ML-DFT-PBEsol gives Hg2Be in Ibam, No. 72 an elastic shear modulus of 14.6 GPa.
ML-DFT-r2SCAN predicts that Sr3CoFe8O16 in Pmna has an elastic shear modulus of 55 GPa.
ML-DFT-r2SCAN predicts that La2Ru3Zn in R-3m, No. 166 has an elastic shear modulus of 25.6 GPa.
ML-r2SCAN+rVV10 predicts that KNa3Ga4Se6 in P1, No. 1 has an elastic shear modulus of 16.9 GPa.
ML-DFT-r2SCAN predicts that La3ScAsS7 in P63, No. 173 has an elastic shear modulus of 24.5 GPa.
ML-DFT-r2SCAN gives Ba2Ca3Ga10Cu4 in P63/mcm, No. 193 an elastic shear modulus of 37.0 GPa.
ML-r2SCAN+rVV10 predicts that WB6O12 in R-3, No. 148 has an elastic shear modulus of 25.7 GPa.
ML-DFT-r2SCAN gives LaYPdGa in Amm2, No. 38 an elastic shear modulus of 19.8 GPa.
ML-r2SCAN+rVV10 gives Y2ReSi2 in P63cm an elastic shear modulus of 73 GPa.
ML-DFT-r2SCAN predicts that YRuIrP2 in I-4m2, No. 119 has an elastic shear modulus of 100 GPa.
ML-DFT-r2SCAN predicts that ordered Ta1.25Nb0.75C in P3m1, No. 156 has an elastic shear modulus of 138 GPa.
ML-DFT-r2SCAN gives Y7Zn3C2 in Cmmm, No. 65 an elastic shear modulus of 45.3 GPa.
ML-DFT-r2SCAN predicts that Ni6RuCu in P4/mmm, No. 123 has an elastic shear modulus of 98 GPa.
ML-DFT-r2SCAN gives Cs3MgSi2RuPt2 in Cm an elastic shear modulus of 11.6 GPa.
ML-DFT-r2SCAN predicts that Al3Zn7Ni4Pd5Au in P63mc, No. 186 has an elastic shear modulus of 42.9 GPa.
ML-r2SCAN+rVV10 predicts that CuNiFeS4 in Imma, No. 74 has an elastic shear modulus of 45.9 GPa.
ML-r2SCAN+rVV10 predicts that Ta7NbCu24Sn4Te28 in P-6m2 has an elastic shear modulus of 26.9 GPa.
ML-DFT-r2SCAN gives HfZr4Ta2B4 in P21/m, No. 11 an elastic shear modulus of 108 GPa.
ML-DFT-r2SCAN predicts that CrP4O12 in P-1, No. 2 has an elastic shear modulus of 28.7 GPa.
ML-DFT-r2SCAN gives Mg12V3Bi6Sb2Ru in Pm, No. 6 an elastic shear modulus of 24.0 GPa.
ML-r2SCAN+rVV10 predicts that ordered Si0.75Sn0.25O2 in P4/nmm, No. 129 has an elastic shear modulus of 105 GPa.
ML-r2SCAN+D4 predicts that Np4Ta6Mn10C15O10 in C2/m, No. 12 has an elastic shear modulus of 96 GPa.
ML-r2SCAN+U gives BiFe2RhO6 in R3 an elastic shear modulus of 66 GPa.
ML-DFT-r2SCAN gives Zn18Co5Ag3Ir2 in P63mc, No. 186 an elastic shear modulus of 47.7 GPa.